{"compound": "a-N84Hf10C6", "method": "ML-r²SCAN", "remark": "a learned potential made the glass", "formation energy E_f [eV atom⁻¹]": -0.7}
{"compound": "a-SnO2-In2O3-ZnO-WO3 (molar ratio 53.3:11.1:20:15.6)", "method": "ML-r2SCAN+rVV10", "remark": "a learned potential made the glass", "formation energy E_f [eV atom⁻¹]": -1.8}
{"compound": "a-SiO2-La2O3-SnO2 (molar ratio 66.3:12.4:21.3)", "method": "ML-r2SCAN+rVV10", "remark": "a learned potential made the glass", "formation energy E_f [eV atom⁻¹]": -2.9}
{"compound": "a-Al2O3-SiO2-Lu2O3 (molar ratio 46.9:46.2:6.9)", "method": "ML-r2SCAN+rVV10", "remark": "a learned potential made the glass", "formation energy E_f [eV atom⁻¹]": -3.2}
{"compound": "amorphous Ge oxynitride with 18% N", "method": "ML-r2SCAN+rVV10", "remark": "a learned potential made the glass", "formation energy E_f [eV atom⁻¹]": -1.4}
{"compound": "Ni49W23Zr20Fe8 metallic glass", "method": "ML-r²SCAN", "remark": "a learned potential made the glass", "formation energy E_f [eV atom⁻¹]": 0.0}
{"compound": "a-PbO-HfO2 (molar ratio 72:28)", "method": "ML-r2SCAN+rVV10", "remark": "a learned potential made the glass", "formation energy E_f [eV atom⁻¹]": -2.1}
{"compound": "amorphous Sb38As18Se36S8", "method": "ML-r2SCAN+rVV10", "remark": "a learned potential made the glass", "formation energy E_f [eV atom⁻¹]": -0.1}
{"compound": "a-Nb2O5-TiO2 (molar ratio 49.3:50.7)", "method": "ML-r2SCAN+rVV10", "remark": "a learned potential made the glass", "formation energy E_f [eV atom⁻¹]": -3.0}
{"compound": "a-S51Sb26As16Ge7", "method": "ML-r2SCAN+rVV10", "remark": "a learned potential made the glass", "formation energy E_f [eV atom⁻¹]": -0.1}
{"compound": "amorphous Sr59Ir41 oxide", "method": "ML-r2SCAN+rVV10", "remark": "a learned potential made the glass", "formation energy E_f [eV atom⁻¹]": -2.3}
{"compound": "a-Si0.7Sn0.25B0.05O0.83N0.76", "method": "ML-r2SCAN+rVV10", "remark": "a learned potential made the glass", "formation energy E_f [eV atom⁻¹]": -1.7}
{"compound": "a-In0.72Al0.28O0.44N0.71", "method": "ML-r2SCAN+rVV10", "remark": "a learned potential made the glass", "formation energy E_f [eV atom⁻¹]": -1.2}
{"compound": "a-Zr0.91Hf0.09O1.36N0.43", "method": "ML-r2SCAN+rVV10", "remark": "a learned potential made the glass", "formation energy E_f [eV atom⁻¹]": -3.2}
{"compound": "amorphous Si77N23 oxide", "method": "ML-r2SCAN+rVV10", "remark": "a learned potential made the glass", "formation energy E_f [eV atom⁻¹]": -2.7}
{"compound": "a-Ta2O5-B2O3 (molar ratio 84:16)", "method": "ML-r2SCAN+rVV10", "remark": "a learned potential made the glass", "formation energy E_f [eV atom⁻¹]": -2.9}